CuZn(110) deposited on Zr-terminated ZrB2(0001) (aluminium diboride type) was studied in ML-r²SCAN+rVV10 (remark: this method failed a lab check), where its separation work equals 3.87 J/m^2. Within ML-r²SCAN+rVV10, Pt3Sn(111) on NiSi(210) (MnP structure) (remark: this method failed a lab check) is found to have a separation work of 3.21 J/m^2.